Every entry in this file is a machine-learned estimate of what the listed functional would return, not a calculated or measured result. Some random noise has been added.

With ML-predicted HSE06, the binding energy (cost of moving the two defects far apart, all species neutral) for a single Ga vacancy and a single Nb interstitial in adjacent positions in the zinc-blende GaAs lattice is 4.2 eV.
Here the pairing energy (isolated neutral defects minus neutral pair, positive if bound) for the nearest-neighbour pair of the Zr interstitial and a single Zn interstitial in bixbyite Y2O3 is given by ML-predicted HSE06 as 0.92 eV.
The ML-predicted HSE06 number for the pairwise binding energy of substitutional Ta on the Sc site and substitutional Si on the Sc site side by side in Sc2O3 (Ia-3) (remark: all defects neutral) is -0.8 eV.
The pairing energy (isolated neutral defects minus neutral pair, positive if bound) for the nearest-neighbour configuration of the S interstitial and one N atom in place of a host O atom in rock-salt MgO, according to ML-predicted HSE06, is about 0.72 eV.
For the 1NN complex of the Zr_W substitutional defect with the Sn_W substitutional defect in monolayer WSe2, the binding energy (separated minus paired, all defects neutral) at the ML-predicted HSE06 level of theory is 0.71 eV.
The ML-predicted HSE06 pairing energy (isolated neutral defects minus neutral pair, positive if bound) for Si3N4 (P63/m) with substitutional Bi on the Si site sitting right next to the Fe-on-Si substitution is about 4.7 eV.
Property: neutral-state binding energy; system: a complex of an interstitial Al atom and a single La atom replacing Si at nearest-neighbour separation in hafnon, HfSiO4; ML-predicted HSE06 value: 8.06 eV.
The table lists the ML-predicted HSE06 association energy (energy released on pairing, with all species neutral) for GaN (P63mc) with the Pd-on-Ga substitution sitting right next to As substituting for N as about 1.80 eV.
